Surrogate-model predictions

[ML-HSE06] monoclinic HfO2 [P21/c], 1NN complex of P substituting for Hf with the C_O substitutional defect: pair binding energy (C_O(+4) + P_Hf(+1) → C_O–P_Hf(+5)) = 1.75 eV
[ML-predicted HSE06] cubic Y2O3, Mg-on-Y substitution next to O occupying one Y site: binding energy of the -5 complex = -0.52 eV
[surrogate HSE06] rock-salt MgO, S occupying one O site paired with N on the O sublattice at nearest-neighbour distance: Fermi-level-dependent binding energy at the valence band's top = 0.58 eV
[estimated HSE06] m-ZrO2, Sb on Zr's site next to Sr on Zr's site: defect-pair binding energy for Sb_Zr(+1) + Sr_Zr(0) + h⁺ → Sb_Zr–Sr_Zr(+2) = 0.61 eV
[ML-HSE06] cubic InP [F-43m], one Zn atom in place of a host In atom and Mo on the In sublattice on neighbouring sites: binding energy (attraction positive) for Mo_In(+1) + Zn_In(-1) → Mo_In–Zn_In(0) = 0.31 eV
[ML-HSE06] 4H-SiC [P63mc], P substituting for C with the Zn-on-C substitution as its nearest neighbour: defect-pair binding energy for P_C(+1) + Zn_C(-2) → P_C–Zn_C(-1) = 0.73 eV
[ML-predicted HSE06] hexagonal BN, interstitial Mn beside Ag in place of one B atom: binding energy (positive if they attract) (Ag_B(-2) + Mn_i(+1) → Ag_B–Mn_i(-1)) = 3.61 eV
[estimated HSE06] HfSiO4 [I41/amd], nearest-neighbor pair of the Hf vacancy and substitutional Ga on the O sublattice: pair binding energy (Ga_O(0) + v_Hf(-4) → Ga_O–v_Hf(-4)) = 1.96 eV
[ML-HSE06] germanium, In_Ge substitutional defect and substitutional Si on the Ge site side by side: fixed-charge binding energy (q = -1) = 0 eV
[ML-HSE06] zinc-blende GaAs, Ga atom occupying an As site next to La replacing a Ga atom: stabilization energy of the pair in Ga_As(+1) + La_Ga(0) → Ga_As–La_Ga(+1) = 0.48 eV
[ML-predicted HSE06] θ-Al2O3, complex of one Ca atom in place of a host Al atom and Ca substituting for Al at nearest-neighbour separation: complex binding energy, Ca_Al(0) + Ca_Al(+1) → Ca_Al–Ca_Al(+1) = 0.63 eV
[surrogate HSE06] wurtzite GaN, Li_Ga-Co_i pair: binding energy (positive if they attract) (between neutral defects) = 5.93 eV
[surrogate HSE06] crystalline InGaZnO4, with Ga and Zn ordered in rows, O interstitial beside Nb substituting for Ga: energy gain upon Nb_Ga(+2) + O_i(0) → Nb_Ga–O_i(+2) = 0.2 eV
[ML-predicted HSE06] bixbyite In2O3, Al on the In sublattice with a single Cr interstitial as its nearest neighbour: fixed-charge binding energy for Al_In(0) + Cr_i(+2) → Al_In–Cr_i(+2) = 0.55 eV
[surrogate HSE06] zinc-blende ZnTe, Zn monovacancy and the Zn monovacancy side by side: binding energy (positive if they attract) (Fermi level at the conduction band's bottom) = -1.44 eV
[ML-HSE06] wurtzite AlN, Na_Al-N_i complex: binding energy for all-neutral constituents = 3.25 eV
[ML-HSE06] C [Fd-3m], O at a C site paired with a Ni atom at an interstitial site: reaction energy gain for O_C(0) + Ni_i(0) → O_C–Ni_i(0) = 2.72 eV
[ML-estimated HSE06] β-Si3N4 [P63/m], nearest-neighbor pair of an oxygen atom occupying a nitrogen site and potassium substituting for silicon: binding energy evaluated at the valence band's top = 1.25 eV
[ML-estimated HSE06] 2H-MoS2, nearest-neighbour pair of a single O atom replacing S and In on the Mo sublattice: complex binding energy, In_Mo(-2) + O_S(0) → In_Mo–O_S(-2) = 0.31 eV
[ML-estimated HSE06] zinc-blende GaP [F-43m], Sc substituting for Ga paired with a H interstitial: binding energy (positive if they attract) (Sc_Ga(0) + H_i(-1) → Sc_Ga–H_i(-1)) = 0.4 eV
[estimated HSE06] wurtzite ZnO, vacancy left by a missing Zn atom paired with Ag on the Zn sublattice at nearest-neighbour distance: binding energy of the pair in charge state -3 = -0.77 eV
[ML-estimated HSE06] β-Ga2O3, As on the Ga sublattice adjacent to substitutional Br on the O site: binding energy associated with As_Ga(0) + Br_O(+1) → As_Ga–Br_O(+1) = 0.22 eV
[ML-predicted HSE06] anatase TiO2 [I41/amd], scandium replacing a titanium atom beside nitrogen on the oxygen site: stabilization energy of the pair in N_O(-1) + Sc_Ti(-1) → N_O–Sc_Ti(-2) = -0.33 eV
[ML-HSE06] HfZrO4 [Pc], F on O's site next to Si on Hf's site, an ordered alloy: energy released by the reaction F_O(+1) + Si_Hf(0) → F_O–Si_Hf(+1) = 0.54 eV